Estimates from a network trained on simulations for real and hypothetical materials (not simulated directly)

ML-r2SCAN with HSE06 band edges gives a Ti-on-Zr antisite (TiZr) in Ca₄Zr₃TiO₁₂ [P1̄] (in the growth environment that most promotes this defect) (remark: further charges may be stable) a defect formation energy at mid-gap of 0.08 eV.